# Surrogate-model predictions for materials that may not exist

| Formula | Space group | Case | Functional | Remark | Result |
|---|---|---|---|---|---|
| amorphous Hf65Si35 oxynitride with 49% N | - | - | ML-r²SCAN+rVV10 | a learned potential made the glass | mean coordination of the cations 5.26 |
| ScTcB4Ir3 | Pbam | - | ML-r²SCAN | - | vibrational free energy (200 K) 50.5 meV/atom |
| Hf2OsGa | P-3m1 | - | ML-r²SCAN | - | sunlight absorbed by an opaque piece 45.9 % |
| Sr<sub>3</sub>MnS<sub>5</sub> | #140 | at 300 K | ML-r²SCAN+rVV10 | - | lattice thermal diffusivity 0.60 mm²/s |
| HgGe<sub>3</sub>S<sub>2</sub>O<sub>2</sub> | #16 | - | ML-r²SCAN+rVV10 | - | vibrational free energy (50 K) 43.3 meV/atom |
| P4/mmm MnPt(110) on top of I4/mmm SnF<sub>4</sub>(001) | - | - | ML-r²SCAN+rVV10 with HSE06 band edges | this method failed a lab check | hole barrier 5.39 eV |
| CsKSnBr<sub>6</sub> | #160 | - | ML-r²SCAN+rVV10 | - | hole mass (in the ab plane) 3.6 m_e |
| NaSrSI | #166 | - | ML-r²SCAN+rVV10 | - | hole mass (along c) 4.1 m_e |
| Ag2FeSnS4 | I-42m | Ir on Ag's site | ML-r²SCAN, against HSE06's band edges | - | defect's deepest level, from the nearer band edge 0.57 eV |
| NaGeTaO<sub>5</sub> | #15 | - | ML-r²SCAN with spin–orbit coupling | - | valence spin splitting 0.00 meV |
| LiTiCuIn | #99 | - | ML-r²SCAN | - | mean field temperature 363 K |
| Fr<sub>3</sub>HF<sub>2</sub> | #139 | - | ML-r²SCAN+rVV10 | - | hole mass (in the ab plane) 1.09 m_e |
| BaWAu<sub>2</sub>Sn | #119 | - | ML-r²SCAN | - | mean interband ε2 from 800 to 2500 nm 24.7 |
| K<sub>2</sub>SrMgCl<sub>6</sub> | #148 | - | ML-r²SCAN+rVV10 | - | density 2.34 g/cm³ |
| Cm ScAl3N4(010) [wurtzite (11-20)] on Pnma BaBr2(001) | - | - | ML-r²SCAN+rVV10 with HSE06 band edges | - | conduction offset (film less substrate) 0.92 eV |
| Ca<sub>2</sub>MgInGa<sub>11</sub> | #187 | - | ML-r²SCAN | - | absorption of a small sphere in water (700 to 1350 nm) 1.96 μm²/μm³ |
| La<sub>5</sub>Ta<sub>2</sub>CrNi<sub>31</sub> | #164 | - | ML-r²SCAN | - | elastic constant (C44) 55.3 GPa |
| sodium tetrafluoroborate (NaBF<sub>4</sub>) | #121 | - | ML-r²SCAN shifted to the HSE06 gap | - | estimated onset above band gap 0.506 eV |
| Y<sub>2</sub>NiZn<sub>7</sub> | #115 | - | ML-r²SCAN | - | vibrational free energy (298 K) -36 meV/atom |
| Ba(OH)Cl | Pnma | - | ML-r²SCAN shifted to the HSE06 gap with spin–orbit coupling | - | birefringence at 589 nm 0.0158 |
| Au<sub>2</sub>CdSn | #6 | - | ML-r²SCAN | - | unscreened plasma energy of free electrons 7.66 eV |
| Ra<sub>3</sub>Sr<sub>3</sub>Pb<sub>2</sub>N<sub>10</sub>O<sub>10</sub> | #14 | oxygen-site vacancy | ML-HSE | further charges may be stable | transition level below conduction band (+1/0) 2.19 eV |
| NbFe<sub>6</sub>Ga<sub>6</sub> | #71 | - | ML-r²SCAN | - | spin polarisation at Fermi level -15 % |
| Lu4Mn2CrS9 | I4/mmm | - | ML-r²SCAN+rVV10 | - | elastic constant (C33) 122 GPa |